Output of a DFT surrogate for known or invented materials (not calculations):

ML-r²SCAN run on amorphous SiO2/HfO2 interface modified by an oxide layer of 50 at.% Dy and 50 at.% Ge on a cation basis (remark: a learned potential made the glass; this method failed a lab check; the HfO2 is largely crystalline) finished: threshold voltage shift ΔVth = -0.20 V
an ML model of a dielectric-dependent hybrid + spin-orbit coupling run on junction between Ba0.5Sr0.5ZrO3 and YLuO3, strained to BaZr0.75Ti0.25O3 (001) (remark: this method failed a lab check) finished: conduction band offset Ec(second layer) − Ec(first layer) = 1.5 eV
ML-r²SCAN+rVV10 run on Y4As3 (I-43d), neutral Y vacancy, Y-rich finished: formation energy = 1.4 eV
ML-r²SCAN run on amorphous SiO2/HfO2 interface modified by an oxide layer of 50 at.% Ca and 50 at.% Ge on a cation basis (remark: a learned potential made the glass; this method failed a lab check; the HfO2 is largely crystalline) finished: threshold voltage shift ΔVth = -0.47 V
ML-r²SCAN+rVV10 run on Zn3Cd5I8Br6 (Cc) finished: predicted electronic band gap = 2.4 eV
ML-HSE run on triclinic Sn4H12N2O10P2V2 (P1) finished: predicted electronic band gap = 3.3 eV
ML-r²SCAN run on cubic Co2HfGe (Fm-3m), single Co ↔ Hf site swap, charge: 0 finished: energy required to interchange two atoms on nearby lattice sites = 2.7 eV
ML-r²SCAN+rVV10 run on W(110)/Ta-terminated ε-Fe2N-type Ta2N(0001) stack (remark: this method failed a lab check) finished: interfacial work of separation = 6.4 J/m2